Estimates for ideal, clean interfaces

compound  method  remark  W_sep [J/m²]
Cmcm HfGe2(021) on I41/amd Sn(110)  ML-predicted r²SCAN+rVV10  -  1.3
hexagonal AgCoO2(10-10) with a cubic NiAl(110) overlayer  ML-predicted r²SCAN+rVV10  this method failed a lab check: work of separation  2.2
layered perovskite Ca3Ti2O7(100) with a cubic LuMg(100) overlayer  ML-predicted r²SCAN+rVV10  this method failed a lab check: work of separation  2.56
orthorhombic Bi2O2S(110) with a trigonal ZrSe2(0001) overlayer  ML-predicted r²SCAN+rVV10  -  0.34
P-3m1 ThCu2P2(10-11) on R-3 CaPtF6(01-12)  ML-predicted r²SCAN+rVV10  -  1.59
cubic SnTe(100) with a tetragonal Nb4N5(001) overlayer  ML-predicted r²SCAN+rVV10  this method failed a lab check: work of separation  0.93
L12 Ni3Si(100) with a tetragonal MoB(001) overlayer  ML-predicted r²SCAN+rVV10  -  5.65
hexagonal NbSi2(0001) with a face-centered cubic Pd(110) overlayer  ML-predicted r²SCAN+rVV10  -  4.26